Within ML-r2SCAN+rVV10, TiN(001) deposited on BaF2(110) (remark: this method failed a lab check) is found to have an ideal work of separation of 0.59 J m⁻².
Fe(110) deposited on ZrO2-terminated BaZrO3(001) was studied in ML-r2SCAN+rVV10 (remark: this method failed a lab check), where its ideal work of separation equals 1.54 J m⁻².
Within ML-r2SCAN, amorphous 83.7SiO2-16.3La2O3 (mol%) (remark: a learned potential made the glass) is found to have an estimated band gap including tail states of 4.53 eV.
Within ML-r2SCAN, a neutral vacant Mo site (Va_{Mo}) in ScMoGe (P4/nmm, No. 129) (Mo-rich) is found to have a formation energy of 1.87 eV.
Within ML-r2SCAN+rVV10, ordered Al4Si0.5Ge0.5Sb2Se (I-4, No. 82) (temperature: 300) is found to have a mean κ_lat at 300 K with no phonon–isotope scattering (r2SCAN phonon BTE) of 19.0 W m⁻¹ K⁻¹.
MgBeTe2 (I-42d, No. 122) was studied in ML-r2SCAN, where its bulk modulus K equals 47.1 GPa.
Within ML-r2SCAN, FeBeSi (Fdd2, No. 43) is found to have an electron effective mass of 2.57 m_0.
Within ML-r2SCAN+D3, amorphous Ge31As12Ga15S42 (remark: a learned potential made the glass) is found to have an estimated band gap excluding tail states of 1.60 eV.
The (011) surface of ScAl2Cd10Co3Ag3 (C222) was studied in ML-r2SCAN, where its workfunction equals 4.13 eV.
amorphous Si52Al26Ca22 oxide was studied in ML-r2SCAN+rVV10 (remark: a learned potential made the glass), where its E_form equals -3.14 eV/atom.
In3Al on HfO2 was studied in ML-r2SCAN (remark: a learned potential made the glass; this method failed a lab check), where its effective gate work function φm,eff equals 3.74 eV.
Within ML-r2SCAN, La7PrB4N12 (P6_322, No. 182) is found to have a shear modulus μ of 56 GPa.